Estimated by a model fitted to DFT

monoclinic hafnium(IV) oxide, nearest-neighbor $\mathrm{K_{Hf}}$–$\mathrm{N_{i}}$ pair by surrogate HSE06 hybrid DFT → pairing energy ($\mathrm{K_{Hf}}^{3-}$ + $\mathrm{N_{i}}^{+}$ → ($\mathrm{K_{Hf}}$–$\mathrm{N_{i}}$)$^{2-}$, positive means attraction) 1.83 eV